{"compound": "rhombohedral SmRbSe2 (01-12) surface", "space_group": "R-3m", "method": "ML-r2SCAN+rVV10", "remark": "4f levels left out", "ionization potential (IP) [eV]": 4.77}
{"compound": "KAsS2", "space_group": "P21/c", "system": "(010) surface", "method": "ML-r2SCAN+rVV10", "ionization potential (IP) [eV]": 4.79}
{"compound": "Ca2Bi2O5", "space_group": "Pnma", "system": "(100) surface", "method": "ML-r²SCAN", "ionization potential (IP) [eV]": 5.15}
{"compound": "SrCaCl4", "space_group": "I41/a", "system": "(001) surface", "method": "ML-r²SCAN", "ionization potential (IP) [eV]": 7.97}
{"compound": "orthorhombic AlYO3 (1 2 1) surface", "space_group": "Imma", "method": "ML-r²SCAN", "ionization potential (IP) [eV]": 6.77}
{"compound": "Mg5Te3Se2", "space_group": "I-4m2", "system": "(114) surface", "method": "ML-r2SCAN+rVV10", "ionization potential (IP) [eV]": 6.03}
{"compound": "rhombohedral FrBrF6 (11-20) surface", "space_group": "R-3", "method": "ML-r²SCAN", "ionization potential (IP) [eV]": 8.16}
{"compound": "tetragonal ScAsO4 (2 1 1) surface", "space_group": "I41/a", "method": "ML-r²SCAN", "ionization potential (IP) [eV]": 7.68}
{"compound": "orthorhombic AlAuS2 (1 1 1) surface", "space_group": "Pbcn", "method": "ML-r²SCAN", "ionization potential (IP) [eV]": 6.07}
{"compound": "CaAlBS4", "space_group": "Ama2", "system": "(100) surface", "method": "ML-r2SCAN+rVV10", "ionization potential (IP) [eV]": 5.75}
{"compound": "tetragonal Nb2SrNa2O7 (0 0 1) surface", "space_group": "I4/mmm", "method": "ML-r2SCAN+rVV10", "ionization potential (IP) [eV]": 5.06}
{"compound": "triclinic SnNiCu2S4 (1 2 -3) surface", "space_group": "P1", "method": "ML-r²SCAN", "ionization potential (IP) [eV]": 5.31}
{"compound": "monoclinic AgNaK2F4 (1 1 1) surface", "space_group": "P2/m", "method": "ML-r2SCAN+rVV10", "ionization potential (IP) [eV]": 4.62}
{"compound": "Hf7W(P2O7)8", "space_group": "P1", "system": "(010) surface", "method": "ML-r²SCAN", "ionization potential (IP) [eV]": 6.18}
{"compound": "tetragonal SnBiF5 (1 0 3) surface", "space_group": "P4mm", "method": "ML-r2SCAN+rVV10", "ionization potential (IP) [eV]": 6.61}
{"compound": "triclinic SrBaH4 (1 0 0) surface", "space_group": "P-1", "method": "ML-r²SCAN", "ionization potential (IP) [eV]": 4.76}
{"compound": "PbSn4O5", "space_group": "P3m1", "system": "(11-20) surface", "method": "ML-r2SCAN+rVV10", "ionization potential (IP) [eV]": 4.98}
{"compound": "tetragonal GaAlP2 (1 1 2) surface", "space_group": "P-4m2", "method": "ML-r2SCAN+rVV10", "ionization potential (IP) [eV]": 5.79}
{"compound": "AgHfNbO5", "space_group": "P-1", "system": "(11-1) surface", "method": "ML-r2SCAN+rVV10", "ionization potential (IP) [eV]": 6.50}
{"compound": "orthorhombic Pd3Nb2Se8 (0 1 0) surface", "space_group": "Pbam", "method": "ML-r2SCAN+rVV10", "ionization potential (IP) [eV]": 5.56}
{"compound": "triclinic Sn3Mg5P6S2 (0 0 1) surface", "space_group": "P1", "method": "ML-r2SCAN+rVV10", "ionization potential (IP) [eV]": 5.37}
{"compound": "Sc2Mo2PtO10", "space_group": "P-1", "system": "(101) surface", "method": "ML-r2SCAN+rVV10", "ionization potential (IP) [eV]": 6.30}
{"compound": "hexagonal DyTlTe4 (11-20) surface", "space_group": "P63", "method": "ML-r2SCAN+rVV10", "remark": "4f levels left out", "ionization potential (IP) [eV]": 4.77}
{"compound": "rhombohedral HfSc3Li3Se8 (11-20) surface", "space_group": "R-3m", "method": "ML-r2SCAN+rVV10", "ionization potential (IP) [eV]": 5.72}
{"compound": "orthorhombic Er3O2H5 (0 1 0) surface", "space_group": "Pnma", "method": "ML-r2SCAN+rVV10", "remark": "4f levels left out", "ionization potential (IP) [eV]": 5.06}
{"compound": "orthorhombic Zn3HgS4 (0 1 0) surface", "space_group": "Pmn21", "method": "ML-r2SCAN+rVV10", "ionization potential (IP) [eV]": 6.15}
{"compound": "orthorhombic CuBaO2 (1 0 1) surface", "space_group": "Pnma", "method": "ML-r²SCAN", "ionization potential (IP) [eV]": 2.81}
{"compound": "orthorhombic Bi2Ba2Te5 (0 1 3) surface", "space_group": "P212121", "method": "ML-r²SCAN", "ionization potential (IP) [eV]": 4.76}
{"compound": "monoclinic ZnCuGe3N5 (0 1 0) surface", "space_group": "Cc", "method": "ML-r2SCAN+rVV10", "ionization potential (IP) [eV]": 5.01}
{"compound": "trigonal ScFrAs4P2S12 (0001) surface", "space_group": "P312", "method": "ML-r2SCAN+rVV10", "ionization potential (IP) [eV]": 4.87}
{"compound": "Ge15O8As14", "space_group": "Cmc21", "system": "(110) surface", "method": "ML-r²SCAN", "ionization potential (IP) [eV]": 5.38}
{"compound": "InNbO3", "space_group": "R-3", "system": "(10-11) surface", "method": "ML-r2SCAN+rVV10", "ionization potential (IP) [eV]": 5.04}